Surrogate-model predictions

CdSnAs2 (100)/KN3 (001) interface
functional: ML-r2SCAN+rVV10
work of interfacial separation: 0.5 J/m²

Pt3Sn(111) on Pd2Si(0001) (Fe2P structure)
functional: ML-r2SCAN+rVV10
remark: this method has passed no lab check, and failed one on pairs that react
work of separation (WoS): 2.9 J/m²

SrCO3 (001)/Se (10-10) interface
functional: ML-r2SCAN+rVV10
work of interfacial separation: 0.3 J/m²

Co2FeAl (111)/TbHg (100) interface
functional: ML-r2SCAN+rVV10
work of interfacial separation: 3.8 J/m²

Ti2N (210)/NbIr3 (111) interface
functional: ML-r2SCAN+rVV10
work of interfacial separation: 4.6 J/m²

CuGaS2 (103)/Si (110) interface
functional: ML-r2SCAN+rVV10
work of interfacial separation: 2 J/m²

P63/mmc Be(0001) on I-4 Ni3P(110)
functional: ML-r2SCAN+rVV10
work of interfacial separation: 3.2 J/m²

NbGa3 (112)/ZrB2 (0001) interface
functional: ML-r2SCAN+rVV10
work of interfacial separation: 3.9 J/m²

Hf3Al3C5 (0001)/Cd (10-11) interface
functional: ML-r2SCAN+rVV10
work of interfacial separation: 1.9 J/m²

P-6m2 LiPd(0001) on P2/c GdTaO4(001)
functional: ML-r2SCAN+rVV10
remark: this method failed a lab check: work of separation
work of interfacial separation: 1.9 J/m²

film of NiAl (110) on NaF (110)
functional: ML-r2SCAN+rVV10
remark: this method failed a lab check: a work of adhesion's change between two substrates
work of separation (WoS): 0.7 J/m²

Nb6C5 (11-1)/TiO2 (101) (P42/mnm) interface
functional: ML-r2SCAN+rVV10
remark: this method failed a lab check: work of separation
work of interfacial separation: 2.1 J/m²